Neural-network predictions for real and hypothetical materials (not calculations).

compound & space group & theory & estimated E$_{gap}$ [eV] \\
\hline
V$_{2}$MoP$_{14}$S$_{7}$N$_{8}$O$_{32}$ & P$\bar{1}$ & ML-r2SCAN+rVV10 & 0.8 \\
La$_{3}$Mn$_{2}$Ga$_{9}$ & Immm & ML-DFT-r2SCAN & 0.0 \\